formula & space group & case & functional & remark & result \\
\hline
TlBaF5 & P212121 & (001) surface & ML-r2SCAN+rVV10 & - & surface energy 0.6 J m-2 \\
NiAs on AlN(10-10) & - & - & ML-r2SCAN with HSE06 band edges & this method failed a lab check & Schottky barrier Φ_n 2.8 eV \\
In₀.₁₈₇₅Al₀.₃₁₂₅Ga₀.₅As/AlAsP (25% P) heterojunction on Zn₀.₆₂₅Cd₀.₃₇₅Se(001) & - & - & ML-HSE06+SOC & this method failed a lab check & CBO (AlAs₀.₇₅P₀.₂₅ relative to In₀.₁₈₇₅Al₀.₃₁₂₅Ga₀.₅As) 0.0 eV \\
PCl₇ (102) surface & No. 62 & from the bulk band edges & ML-HSE & - & ionisation energy 7.8 eV \\
amorphous Si88Ni12 oxynitride with 83% N & - & - & ML-r2SCAN+rVV10 & a learned potential made the glass & elastic modulus (E) 219 GPa \\
Fe(111) [Im3̄m] on K₃As(0001) [P6₃/mmc], fit 2 & - & - & ML-r2SCAN+rVV10 with HSE06 band edges & this method failed a lab check & Schottky barrier Φ_n -0.4 eV \\
Sr2AlGeAs & P21/m & Ge on Al's site & ML-r2SCAN+rVV10 with HSE06 band edges & further charges may be stable & (+1/0) thermodynamic transition level above the valence band edge 0.5 eV \\
In₀.₈₁₂₅Ga₀.₁₈₇₅As₀.₆₈₇₅P₀.₃₁₂₅/In₀.₄₃₇₅Al₀.₅₆₂₅As₀.₈₇₅Sb₀.₁₂₅ heterojunction on InP(001) & - & - & ML-HSE06+SOC & this method failed a lab check & CBO (In₀.₄₃₇₅Al₀.₅₆₂₅As₀.₈₇₅Sb₀.₁₂₅ relative to In₀.₈₁₂₅Ga₀.₁₈₇₅As₀.₆₈₇₅P₀.₃₁₂₅) 0.6 eV \\
NaTaMnH₆ (110) surface & No. 216 & - & ML-r²SCAN & - & surface energy 0.6 J m-2 \\
a-Sc₀.₅Si₀.₅O₁.₅N₀.₁₇/4H-SiC interface & - & - & ML-r2SCAN with hybrid band edges & a learned potential made the glass; this method failed a lab check & CBO (Sc₀.₅Si₀.₅O₁.₅N₀.₁₇ relative to 4H-SiC) 1.6 eV \\
Nb₅Ge₃(110) [I4/mcm]/PbS(100) [Fm3̄m] interface & - & - & ML-r2SCAN+rVV10 & this method failed a lab check & work of separation 2.2 J m-2 \\
Ca₃(VO₄)₂ (0001) surface & No. 166 & - & ML-r²SCAN & - & ionisation energy 5.0 eV \\
Ca in the Pd matrix (T = 550 K) & - & - & ML-r²SCAN & - & free energy of solute segregation to grain boundaries -0.6 eV \\
Rb₂MgSnTe₄ (102) surface & No. 121 & - & ML-r2SCAN+rVV10 & - & ionisation energy 4.5 eV \\
Zn₁₇P₁₅ & No. 217 & - & ML-r2SCAN+rVV10 & - & estimated VBM–CBM gap 0.0 eV \\
glassy Al₇₀C₃₀ (ρ = 2.321 g/cm³) & - & - & ML-r2SCAN+rVV10 & a learned potential made the glass & elastic modulus (E) 148 GPa \\
Ac2Al3 & Cmcm & (010) surface & ML-r²SCAN & - & E_ads(H) from r2SCAN -0.5 eV \\
monoclinic Li₃BN₂ & - & C dopant on a N site (C_N) & ML-r2SCAN with HSE06 band edges & further charges may be stable & (0/-1) thermodynamic transition level above the valence band edge 1.8 eV \\
Hf₆Zr₂InGa₃Ag₁₂ & No. 166 & - & ML-r²SCAN & - & formation enthalpy -0.1 eV per atom \\
Sr₄MgGe₂N₆ & No. 70 & at T = 300 K & ML-r²SCAN & - & lattice contribution to thermal conductivity in the isotopically pure limit 2.4 W/m-K \\
Sr₂La₂Ta₄ZnIn₃ & No. 119 & - & ML-r²SCAN & - & formation enthalpy -0.1 eV per atom \\
InTe(100) [Fm3̄m]/Pd₂Si(101̄0) [P6̄2m] interface & - & - & ML-r2SCAN+rVV10 & this method failed a lab check & work of separation 1.5 J m-2 \\
a-Sc₀.₈Pr₀.₂O₁.₅/Si interface & - & - & ML-r2SCAN with hybrid band edges & a learned potential made the glass; this method failed a lab check; 4f levels left out & CBO (Sc₀.₈Pr₀.₂O₁.₅ relative to Si) 1.7 eV \\
Sc4MgSb3 & I4/mmm & Mg and Sb on each other's sites, charge: 0 & ML-r2SCAN+rVV10 & - & E_f (close antisite pair) 1.8 eV \\